Machine-learning estimates, not calculations

Compound; Method; Remark; Result
bcc K(110) grown on tetragonal W2B(101); ML-estimated r2SCAN+rVV10; -; work of separation (WoS) 1.18 J/m^2
L21 Co2FeAl(100) grown on D03 Fe3Si(100); ML-estimated r2SCAN+rVV10; -; work of separation (WoS) 5.79 J/m^2
Fd-3m LiGa(111) on Im-3m Ta(110); ML-estimated r2SCAN+rVV10; -; work of separation (WoS) 2.23 J/m^2
antifluorite Rh2P(111) grown on rhombohedral TlErS2(0001); ML-estimated r2SCAN+rVV10; this method failed a lab check: work of separation; work of separation (WoS) 0.69 J/m^2
D022 NbGa3(112) grown on hexagonal Nb2GaC(0001); ML-estimated r2SCAN+rVV10; -; work of separation (WoS) 4.23 J/m^2
rhombohedral PdCoO2(01-12) grown on tetragonal LaCuOSe(102); ML-estimated r2SCAN+rVV10; this method failed a lab check: work of separation; work of separation (WoS) 1.14 J/m^2
tetragonal Cu2ZnGeS4(110) grown on rhombohedral LaAlO3(10-14); ML-estimated r2SCAN+rVV10; -; work of separation (WoS) 0.72 J/m^2
F-43m TiNiSn(110) on Pnma Sr3GeO(100); ML-estimated r2SCAN+rVV10; -; work of separation (WoS) 1.52 J/m^2
tetragonal FePd(101) grown on rock-salt LiF(100); ML-estimated r2SCAN+rVV10; this method failed a lab check: work of separation; work of separation (WoS) 0.38 J/m^2
rock-salt TbN(100) grown on layered LiNbO2(0001); ML-estimated r2SCAN+rVV10; -; work of separation (WoS) 1.04 J/m^2
rhombohedral Bi4Se3(0001) grown on fcc Pt(111); ML-estimated r2SCAN+rVV10; -; work of separation (WoS) 1.67 J/m^2
Re(0001)/Al2SiO5(001) (andalusite type); ML-estimated r2SCAN+rVV10; this method failed a lab check: a work of adhesion's change between two substrates; interfacial cleavage energy 1.28 J/m^2